1. KNaTbTl4AsCl12 in No. 1: ML-r2SCAN+rVV10 shifted to the HSE06 gap (remark: 4f levels left out) estimated energy difference ΔE (absorption onset minus band gap) 0.092 eV
2. FeAl31Bi16P16 in No. 5: ML-r2SCAN+rVV10 shifted to the HSE06 gap estimated energy difference ΔE (absorption onset minus band gap) 0.361 eV